Rough figures, taken from calculations and perturbed at random

- zinc blende CdTe, diffusion of interstitial Cr, charge state +1, unpaired electrons: 5: approximate r2SCAN meta-GGA (remark: The lowest form's or the saddle's largest moves, in the smaller cell and then in HSE06, add up to over 0.8 Å, so HSE06's value is less sure) energy barrier for three-dimensional migration 0.12 eV
- rutile TiO$_{2}$, diffusion of interstitial Ru, charge state +2: approximate r2SCAN meta-GGA (remark: The test that the top is a first-order saddle didn't settle) migration barrier height along [0 0 1] 2.9 eV
- zinc blende GaP, diffusion of interstitial N, charge state 0, unpaired electrons: 1: approximate r2SCAN meta-GGA energy barrier for three-dimensional migration 1.83 eV
- zinc blende ZnTe, vacancy-assisted diffusion of substitutional Mg on Zn sites, charge state -2: approximate r2SCAN meta-GGA energy barrier for three-dimensional migration 1.63 eV
- hexagonal BN, diffusion of interstitial K, charge state +1: approximate r2SCAN meta-GGA barrier to migration along the (0 0 1) plane 0.11 eV
- bixbyite Sc$_{2}$O$_{3}$, diffusion of interstitial Ag, charge state +1: approximate r2SCAN meta-GGA energy barrier for three-dimensional migration 1.37 eV
- θ-Al$_{2}$O$_{3}$, vacancy-assisted diffusion of substitutional S on O sites, charge state +2: approximate r2SCAN meta-GGA migration barrier height along [0 1 0] 2.26 eV
- monoclinic ZrO$_{2}$, diffusion of interstitial Sn, charge state 0: approximate r2SCAN meta-GGA migration barrier height along [1 0 1] 2.37 eV
- hexagonal La$_{2}$O$_{3}$, vacancy-assisted diffusion of substitutional Zr on La sites, charge state -2: approximate r2SCAN meta-GGA barrier to migration along the (0 0 1) plane 1.39 eV
- wurtzite ZnO, diffusion of interstitial Co, charge state +2, unpaired electrons: 3: approximate HSE06 hybrid DFT barrier to migration along the (0 0 1) plane 0.3 eV
- zinc blende InP, diffusion of interstitial O, charge state 0: approximate r2SCAN meta-GGA energy barrier for three-dimensional migration 2.52 eV